Approximate values from a learned model for real and hypothetical materials (not calculations)

With ML-r²SCAN+rVV10, we obtain for glassy Al2O3-B2O3-ZrO2-K2O (26.1 mol% ZrO2, 20 mol% B2O3 and 8.7 mol% K2O, balance Al2O3) (remark: a learned potential made the glass) a tensile modulus of 90 GPa.
Calculations on amorphous Hf81Si19 oxynitride with 42% N with ML-r²SCAN+rVV10 (remark: a learned potential made the glass) yield a tensile modulus of 157 GPa.
With ML-r2SCAN meta-GGA, we obtain for melt-quenched amorphous Ca53W47 (remark: a learned potential made the glass; the modulus is about 15% above a fully relaxed glass's) a tensile modulus of 33.9 GPa.
With ML-r²SCAN+rVV10, we obtain for glassy Ta2O5-GeO2 (43.8 mol% GeO2, balance Ta2O5) (remark: a learned potential made the glass) a tensile modulus of 83 GPa.
Calculations on amorphous Si55Nb29Ba16 oxide with ML-r²SCAN+rVV10 (remark: a learned potential made the glass) yield a tensile modulus of 56 GPa.
Calculations on glassy HfO2-Lu2O3-Al2O3-La2O3 (11.5 mol% Lu2O3, 10.3 mol% Al2O3 and 6.4 mol% La2O3, balance HfO2) with ML-r²SCAN+rVV10 (remark: a learned potential made the glass) yield a tensile modulus of 132 GPa.
Calculations on glassy SiO2-Al2O3-SrO (29.4 mol% SrO and 22.7 mol% Al2O3, balance SiO2) with ML-r²SCAN+rVV10 (remark: a learned potential made the glass) yield a tensile modulus of 75 GPa.
With ML-r2SCAN meta-GGA, we obtain for glassy B58W36Ta6 (remark: a learned potential made the glass; the modulus is about 15% above a fully relaxed glass's) a tensile modulus of 296 GPa.
With ML-r²SCAN+rVV10, we obtain for glassy HfO2-ZrO2-Nb2O5-TiO2 (45 mol% ZrO2, 5.2 mol% TiO2 and 4.7 mol% Nb2O5, balance HfO2) (remark: a learned potential made the glass) a tensile modulus of 137 GPa.
Calculations on glassy Si0.58Ca0.24Al0.18O0.91N0.51 with ML-r²SCAN+rVV10 (remark: a learned potential made the glass) yield a tensile modulus of 119 GPa.
Calculations on melt-quenched amorphous Fe49Ni27Zn14B10 with ML-r2SCAN meta-GGA (remark: a learned potential made the glass; the modulus is about 15% above a fully relaxed glass's) yield a tensile modulus of 130 GPa.
With ML-r²SCAN+rVV10, we obtain for amorphous As51Sb18Ge31 (remark: a learned potential made the glass) a tensile modulus of 42.4 GPa.